Surrogate-model predictions

Calculations on Cd on Ga's site next to interstitial vanadium (V, which isn't a vacancy) in wurtzite GaN (P63mc) with ML-estimated HSE06 yield a pair binding energy ((Cd_Ga–vanadium_i)[+1] from Cd_Ga[-1] + vanadium_i[+2], energy cost of separating the pair) of 1.39 eV.
Calculations on the fluorine–beryllium complex (F_Si–Be_C) in 4H-SiC (No. 186) with surrogate HSE06 yield a pair binding energy ((Be_C–F_Si)[+1] from Be_C[0] + F_Si[+1], energy cost of separating the pair) of 4.3 eV.
With estimated HSE06, we obtain for the fluorine–boron complex (F_i–B_Hf) in monoclinic HfO2 (No. 14) a pair binding energy (EF = Ev + Eg/2, energy cost of separating the pair) of 0.47 eV.